Estimates from a network trained on simulations for possibly hypothetical materials.

compound & space group & method & result \\
\hline
(1 0 0)-oriented RhRuSn surface & Pnma & ML-r²SCAN & work function 4.47 eV \\
Na2BeNbCuF12 & R-3m & ML-r2SCAN+rVV10 & electron effective mass 38 electron masses \\